# ML estimates for possibly hypothetical materials

When monoclinic Sb2 Se3 Sr6 (space group #12) is calculated with ML-r²SCAN, the estimated band gap Eg is 0.74 eV.

When triclinic Au7 Hg9 Mg3 Pt12 (space group #1) is calculated with ML-r²SCAN, the estimated band gap Eg is 0.00 eV.

We ran ML-r²SCAN on monoclinic Hf6 N1 Zr1 (space group #15) and found that its estimated band gap Eg is 0.00 eV.

We ran ML-r²SCAN on YHfPd2 (space group Fm-3m) and found that its estimated band gap Eg is 0.00 eV.

We ran ML-r²SCAN on monoclinic Al1 Ga2 Gd6 O13 (space group #6) and found that its estimated band gap Eg is 1.79 eV.

When hexagonal Nb5 Te8 (space group #194) is calculated with ML-r²SCAN, the estimated band gap Eg is 0.00 eV.

When tetragonal La1 O6 Os1 Ra2 (space group #87) is calculated with ML-r²SCAN, the estimated band gap Eg is 0.86 eV.

We ran ML-r²SCAN on LaSbCu2O2S2 (space group P4mm) and found that its estimated band gap Eg is 0.56 eV.

When CaPdInIr2 (space group I-4m2) is calculated with ML-r²SCAN, the estimated band gap Eg is 0.00 eV.

When Mg3VMoO3F10 (space group R-3) is calculated with ML-r2SCAN+rVV10, the estimated band gap Eg is 1.04 eV.

We ran ML-r2SCAN+rVV10 on orthorhombic As4 Y2 Zn3 (space group #63) and found that its estimated band gap Eg is 0.10 eV.

We ran ML-r2SCAN+rVV10 on tetragonal Ca5 Hg3 (space group #140) and found that its estimated band gap Eg is 0.00 eV.